{"formula": "Na4UPu3S8", "sg": "#2", "xc": "ML-HSE06+D3", "predicted bandgap [eV]": 0.82}
{"formula": "Zr2FeRh", "sg": "#225", "xc": "ML-r2SCAN meta-GGA", "bare plasma frequency ωpl [eV]": 4.53}
{"formula": "Cu(001)/rutile-type TiO2(100) stack", "xc": "ML-r2SCAN+rVV10 with HSE06 band edges", "Schottky barrier to the conduction band [eV]": 0.28}
{"formula": "Ba0.5Ca0.5Zr0.25Sn0.75O3/KSb0.25Ta0.75O3 heterostructure, coherently strained to (001)-oriented Ba0.5Pb0.5Hf0.25Ti0.75O3", "xc": "an ML model of a dielectric-dependent hybrid+SOC", "remark": "this method failed a lab check", "band offset CBM(second layer) − CBM(first layer) [eV]": -1.03}
{"formula": "Zr4AlN5", "sg": "#149", "xc": "ML-r2SCAN meta-GGA", "predicted bandgap [eV]": 0.00}
{"formula": "Sr2PoO", "sg": "#129", "xc": "ML-r2SCAN+rVV10", "formation energy per atom [eV per atom]": -2.43}
{"formula": "Y3MnIr", "sg": "#12", "xc": "ML-r2SCAN meta-GGA", "predicted bandgap [eV]": 0.00}
{"formula": "LiMg4RhF12", "sg": "#109", "case": "(100) face", "xc": "an ML model of the study of adsorption in HSE06+D4 (starting from r2SCAN's structures)", "ΔE_ads(CO) at the HSE06-D4 level [eV]": -2.41}
{"formula": "Ga0.9375Al0.0625As/In0.375Al0.25Ga0.375As heterostructure, coherently strained to (001)-oriented InP", "xc": "ML-HSE06+SOC", "remark": "this method failed a lab check", "band offset CBM(second layer) − CBM(first layer) [eV]": 0.02}
{"formula": "InGaP2(110) covered by LaZn5", "xc": "ML-r2SCAN meta-GGA", "interface energy [J m⁻²]": 0.09}
{"formula": "HgGa4As4S", "sg": "#1", "xc": "ML-r2SCAN meta-GGA", "remark": "without LO-TO splitting", "highest-frequency Γ mode without LO–TO splitting [cm⁻¹]": 327}
{"formula": "calcium selenide", "sg": "#225", "case": "(211) face", "xc": "ML-r2SCAN meta-GGA", "VBM depth below vacuum [eV]": 4.91}